formula; space group; case; functional; remark; result
CeSrGe3; Cmcm; -; ML-r²SCAN; -; unscreened plasma frequency 2.30 eV
RhSbO4; Pnc2; (012) surface; ML-r²SCAN; -; IP 6.10 eV
LiCaVO4; C2/m; -; ML-r²SCAN; -; effective mass of electrons 4.5 m₀
PSi; F-43m; P_Si + Si_P antisite pair, charge: 0; ML-r²SCAN; -; close anti-site pair energy 0.73 eV
AgCdF6Rh; R-3c; -; ML-HSE; -; estimated energy band gap 3.62 eV
amorphous alumina covered by crystalline AgCu; -; -; ML-r²SCAN; a learned potential made the glass; rigid work of separation 0.61 J m⁻²
Ni2Pd3; R-3c; -; ML-r²SCAN; -; estimated energy band gap 0.00 eV
chalcopyrite As2GeMg (110) surface; -; from the bulk band edges; ML-r²SCAN; -; IP 5.15 eV
amorphous Ni66Si22Ca12 oxide; -; -; ML-r2SCAN+rVV10; a learned potential made the glass; formation energy -2.21 eV/atom
AgAuGe2; P-3m1; -; ML-r²SCAN; -; unscreened plasma frequency 6.98 eV
Hg0.3125Mg0.6875Se0.125Te0.875/In0.75Al0.25Sb on CdSe0.3125Te0.6875(001); -; -; ML-HSE06+SOC; this method failed a lab check; VBO (first layer relative to the second layer) -0.92 eV
BaGe2; Pnma; -; ML-r2SCAN and r2SCAN+rVV10; -; total (electronic + ionic) dielectric constant 18.8
a-As46Te35Ge19; -; -; ML-r2SCAN+rVV10; a learned potential made the glass; Young's modulus of elasticity 24.9 GPa
Bi2F2O9Rb2Se3; Cm; nitrogen on the oxygen site; ML-HSE; further charges may be stable; (0/−) thermodynamic transition level above the valence band edge 1.48 eV
Ba5O13V3; P-6; -; ML-HSE; -; estimated energy band gap 3.68 eV
a-Zr0.94Ga0.06O1.38N0.39; -; -; ML-r²SCAN; a learned potential made the glass; ε_s 26.3
Sb; C2/m; rhodium dissolved at low concentration; ML-r2SCAN+rVV10; -; dissolution energy from the elemental solute -0.10 eV
cadmium oxide (100)/actinium oxychloride (001) interface; -; -; ML-r2SCAN+rVV10; this method failed a lab check; work per unit area to separate the interface into two free surfaces 0.47 J m⁻²
amorphous Sc0.7Al0.3O1.5/gallium nitride; -; -; ML-r2SCAN with hybrid band edges; "a learned potential made the glass; this method failed a lab check"; electron injection barrier 2.00 eV
AsCd2Ge2P3; C2; arsenic monovacancy; ML-r2SCAN with HSE06 band edges; further charges may be stable; (0/−) thermodynamic transition level above the valence band edge 0.50 eV
TaIr deposited on InAlAs2(110); -; -; ML-r²SCAN; -; specific interface energy γ_i 1.14 J m⁻²
O4ScTa; Pnc2; zinc on the scandium site; ML-r2SCAN with HSE06 band edges; further charges may be stable; (0/−) thermodynamic transition level above the valence band edge 1.13 eV
Br9Rb3Sb2; P21/c; -; ML-r2SCAN+rVV10; -; estimated energy band gap 2.36 eV
spinel Al2HgSe4; -; nitrogen on the selenium site, Δμ at the growth limit of lowest defect ΔH_f; ML-r2SCAN with HSE06 band edges; further charges may be stable; formation energy with the Fermi level at midgap 3.03 eV